Output of a DFT surrogate for materials that may not exist.

Calculations on BaCdGeSe4 (P21/m, monoclinic) with ML-r2SCAN+rVV10 yield an estimated bandgap of 1.71 eV.

With ML-DFT (r2SCAN), we obtain for YScN2 (P4/mmm, tetragonal) an estimated bandgap of 0.31 eV.